Values estimated by a neural network (not calculations).

ML-r²SCAN with HSE06 band edges run on Ag2CdSnSe3S (#148), nitrogen at the sulfur position (remark: further charges may be stable) finished: transition level ε(-/0) measured from the VBM = 0.3 eV
ML-r²SCAN+rVV10 with HSE06 band edges run on MgSnAsP (#24), lithium at the magnesium position (remark: further charges may be stable) finished: transition level ε(-/0) measured from the VBM = 0.1 eV
ML-r²SCAN with HSE06 band edges run on HgCd8Be7O16 (#82), silicon at the cadmium position (remark: further charges may be stable) finished: transition level ε(-/0) measured from the VBM = 2.8 eV
ML-r²SCAN with HSE06 band edges run on FrF·H2O (#63), nitrogen at the oxygen position (remark: further charges may be stable) finished: transition level ε(-/0) measured from the VBM = 3.9 eV